Estimates, from a fitted model

Columns: ML-estimated elastic stiffness c_12 [gigapascals]; ML-estimated Debye temperature θ_D [K]; ML-estimated hardness [GPa]
SO1.2As2.8 = 11.3, 196, 1.51
Br6 Cs2 S1 = 9.7, 124, 0.86
intermetallic Be0.94Zn0.06 = 20.8, 1144, 7.8
TaNbPt = 166, 289, 8.8
I5 Sb1 (P63/mmc) = 6.8, 97.0, 0.55
AgCdF3 = 58, 249, 1.25
TbVS4 (terbium vanadium sulfide) = 28.0, 273, 3.01
AgBiCl6Rb2 = 20.9, 164, 0.77
intermetallic Ga0.24Al0.56Co6.32W0.88 = 170, 443, 5.1
intermetallic Re0.04Mo0.96 = 166, 451, 2.78
KBr0.92I0.08 = 5.7, 164, 0.075
Cd2Si (cadmium silicide) = 41.6, 273, 3.05
Pd0.95Au0.05 = 164, 270, 0.89
intermetallic Al0.32In0.48Co6.32W0.88 (Pm-3m) = 163, 407, 4.89
CaIF = 17.7, 207, 1.35
PbSr0.0283Ca0.2547Nb0.567Ru0.15O3 (P4mm) = 63, 311, 4.54
Ge4Sb2.6P0.05 = 30.3, 252, 2.72
CuNi2Ge2 (copper nickel germanide) = 115, 361, 4.81
Ho7Co6Ge23 = 59, 325, 4.55
Ni0.05Cu0.95Au4 = 151, 185, 2.03
K2CdAg3I7 (potassium cadmium silver iodide) = 12.4, 105, 0.56
intermetallic Mo0.94Ti0.06 = 158, 448, 3.68
PbMg0.12Nb0.88O3 (lead magnesium niobium oxide) = 71, 318, 4.76
K0.9Li0.1F (potassium lithium fluoride) = 16.0, 336, 0.395